Machine-learning estimates, not calculations

ML-predicted HSE06 gives a complex of antimony replacing a tin atom and selenium substituting for oxygen in rutile SnO2 (remark: shallow levels aren't counted) a +5/+3 ionization level above the VBM of 0.25 eV.
ML-predicted HSE06 gives Na on Si's site next to Se on N's site in sinoite (Si2N2O) (remark: shallow levels aren't counted) a ε(-1/-2) above the valence band maximum of 2.68 eV.